Machine-learning estimates, not calculations

Q: What does ML-r²SCAN+rVV10 give for the interface between Mo(110) and MgF2(101) (remark: this method failed a lab check: a work of adhesion's change between two substrates)?
A: The work of separation is 0.85 J/m^2.

Task: estimate the ML-r²SCAN+rVV10 result for a Cr3C(001) [Pnma]/LaRu2(111) [Fd-3m] junction.
Answer: work of separation 3.33 J/m^2

Task: estimate the ML-r²SCAN+rVV10 result for a NiAl(111) [Pm-3m]/CuCrO2(1-102) [R-3m] junction (remark: this method failed a lab check: work of separation).
Answer: work of separation 1.74 J/m^2

Q: What does ML-r²SCAN+rVV10 give for Ag(001) on Nb2O5(110) (B-type pentoxide structure) (remark: this method failed a lab check: a work of adhesion's change between two substrates)?
A: The work of separation is 0.78 J/m^2.